Surrogate-model predictions

{"compound": "HfO2", "space_group": "Pca21", "system": "Zr on Hf's site next to interstitial Cu", "method": "estimated HSE06", "pair binding energy (Zr_Hf(-1) + Cu_i(-1) → Zr_Hf–Cu_i(-2)) [eV]": 0.28}
{"compound": "tungstenite (WS2)", "space_group": "P63/mmc", "system": "Cl in place of one S atom next to a Sr atom occupying a W site", "method": "estimated HSE06", "defect-pair binding energy for Cl_S(+1) + Sr_W(-2) → Cl_S–Sr_W(-1) [eV]": 1.61}
{"compound": "Hf0.5Zr0.5O2 in hafnia's polar orthorhombic form, with Hf and Zr in alternate (001) planes", "system": "Al_Hf-Si_O pair", "method": "surrogate HSE06", "remark": "shallow levels aren't counted", "E_C − ε(-1/-3) [eV]": 1.78}
{"compound": "theta-Al2O3", "space_group": "C2/m", "system": "extra, interstitial C atom next to interstitial H", "method": "ML-predicted HSE06", "binding energy evaluated at the valence band's top [eV]": -1.46}
{"compound": "ZrO2", "space_group": "P21/c", "system": "interstitial Cu diffusion, monoclinic, charge 0", "method": "ML-HSE06", "migration barrier [eV]": 1.74}
{"compound": "monoclinic Ga2O3", "system": "complex of hafnium at a gallium site and a nickel atom at an interstitial site", "method": "ML-predicted HSE06", "stabilization energy of the pair in Hf_Ga(+1) + Ni_i(0) → Hf_Ga–Ni_i(+1) [eV]": 0.05}
{"compound": "diamond cubic Si", "space_group": "Fd-3m", "system": "nearest-neighbor pair of a Cu interstitial and a Lu_Si substitution", "method": "estimated HSE06", "remark": "shallow levels aren't counted", "thermodynamic +2/+1 level above the valence band [eV]": 0.07}
{"compound": "2H-AlN", "system": "Fe on the Al sublattice directly beside the Re_Al substitutional defect", "method": "estimated HSE06", "remark": "shallow levels aren't counted", "+2/+1 thermodynamic level below the CBM [eV]": 3.77}